The following values are all machine-learning estimates of the named functional's results, rather than calculations or measurements. Some random noise has been added.

Note on a complex of Ru occupying one B site and Se substituting for N at nearest-neighbour separation in bulk hexagonal BN: neutral-pair binding energy (positive when the pair is more stable than its separate neutral parts) with ML-HSE06 is 3.4 eV.
When an extra O atom between lattice sites trapped by a cluster of two Se substituted next to a vacancy in Si is treated with ML-HSE06, the interstitial trapping energy (energy before capture minus energy after, neutral charge states throughout) is 2.67 eV.
The ML-r2SCAN functional places the relaxed separation work (lower of the values for leaving the impurity on the film or on the substrate) for Au(001) on MnP-type IrSi(011) with 6.8 atoms/nm² of S where the two meet (remark: not checked against measurements) at 0.4 J/m².
For In(101)/La-ended X1 oxyorthosilicate-type La2SiO5(010) with H at 2.4 atoms per nm² between film and substrate (remark: this method failed a lab check: a work of adhesion's change between two substrates), the ML-r2SCAN+rVV10 work of separation (relaxed, with the impurity staying on whichever surface gives the lower energy) is 0.4 J/m2.
For the relaxed separation work for Ru(0001) in contact with LiF(001) (rock salt structure) across an interface containing a sheet density of 1.2e15 Cl atoms per cm² (remark: this method failed a lab check: a work of adhesion's change between two substrates), the ML-r2SCAN+rVV10 value is 0.3 J/m².
In the ML-r2SCAN description of a substitutional P atom at the buried interface of LaGe-covered SiGe(001) (remark: an idealized interface), the segregation energy (best interface site versus semiconductor bulk, negative values favour pile-up) is -0.8 eV.
Question: For Fe(110)/Zr-ended ZrB2(0001) (aluminium diboride structure) with 7.7 atoms/nm² of Cl between film and substrate (remark: not checked against measurements), what is the impurity-modified work of separation in ML-r2SCAN? Answer: 0.48 J/m².
Note that the ML-r2SCAN+rVV10 work of separation after relaxation for an overlayer of Pt(001) on RuO2(110) (rutile structure) with B at a dose of 5.1e14 cm^-2 at the buried interface (remark: this method has passed no lab check, and failed one on pairs that react) is 2.4 J/m².
If ML-HSE06 is used for the nearest-neighbour configuration of a single H atom replacing S and substitutional C on the S site in bulk 2H-WS2, the resulting pair binding strength (energy by which the neutral pair lies below its separate neutral constituents) is 0.74 eV.
Next is a pair of adjacent defects in rhombohedral LaAlO3 comprising the Nb_i defect and As on the La sublattice, where ML-HSE06 puts the pair binding energy (energy of the isolated neutral defects minus that of the neutral pair) at 4.9 eV.
System: a single Be atom replacing Ge at the Ge(001) face beneath a layer of SrSi (relaxed from COD 1538529) (remark: an idealized interface); functional: ML-r2SCAN; segregation energy (dopant energy at the best interface site minus that inside the semiconductor): -0.7 eV.
The relaxed work of separation (impurity left on the energetically preferred surface) for the Pd(111)-on-Hf-ended SrHfO3(101) (orthorhombic perovskite structure) interface carrying Cl impurities at 1.1e15 cm⁻² (remark: this method failed a lab check: a work of adhesion's change between two substrates), according to ML-r2SCAN+rVV10, is about 0.78 J/m2.
The predicted pairing energy (isolated neutral defects minus neutral pair, positive if bound) for Sb on the O sublattice next to vanadium substituting for Si in α-quartz SiO2, using ML-HSE06, is 4.2 eV.
The ML-r2SCAN result for the best-site segregation energy (interface minus semiconductor interior) of the Al_Si substitutional defect at the junction of AuZn and Si(110) (remark: an idealized interface) is about -1.05 eV.
The ML-HSE06 result for the pair binding energy (energy of the isolated neutral defects minus that of the neutral pair) of a pair of adjacent defects in SiGe comprising the Sb_Si substitutional defect and Re substituting for Ge is 1.4 eV.
Checked the ML-r2SCAN energy of segregation (dopant at the optimal interface site minus dopant in the semiconductor) for Sb on the Si sublattice at the interface between TaRh3 and Si(110) (remark: an idealized interface) and got -0.8 eV.
For the Ir(111)/rutile-type RuO2(110) junction incorporating 6.4e14 atoms/cm² of F (remark: this method has passed no lab check, and failed one on pairs that react), the relaxed separation work (lower of the values for leaving the impurity on the film or on the substrate) expected from ML-r2SCAN+rVV10 is about 1.58 J/m².
